| Compound | Symmetry | Theory | Refractive index at 589 nm (E ⊥ c) |
|---|---|---|---|
| FeSrLiF₆ | P312, No. 149 | ML-r²SCAN+U shifted to the HSE06 gap | 1.5 |
| ordered Rb₀.₅Li₀.₅CaSb | P-3m1, No. 164 | ML-r²SCAN+rVV10 shifted to the HSE06 gap | 3.3 |